Estimated by a model fitted to DFT

Task: estimate the surrogate HSE06 result for the 1NN complex of the O monovacancy with substitutional Re on the Hf site in monoclinic HfO2 (space group P21/c).
Answer: energy released by the reaction Re_Hf(+2) + v_O(+2) → Re_Hf–v_O(+4) -0.77 eV

Task: estimate the ML-predicted HSE06 result for N at a site normally held by O next to the Li_i defect in theta-Al2O3 (space group C2/m).
Answer: binding energy at E_F = the valence band's top -1.52 eV